Approximate values from a learned model for real and hypothetical materials (not simulated directly)

When a dilute Ho solute in cubic W (wolfram) (space group Pm-3n, no. 223) is calculated with ML-DFT (r2SCAN), the heat of solution from its element is 2.58 eV. When a neutral Y vacancy in La2Y3Mg2O12 (space group C2/m) (Y-rich) is calculated with ML-DFT (r2SCAN), the defect formation energy is 12.48 eV.